# Properties predicted by machine learning for materials that may not exist (not simulated directly)

Pt$_3$Ag intermetallic (P4/mmm, #123) by ML-DFT-r2SCAN → K/G 3.37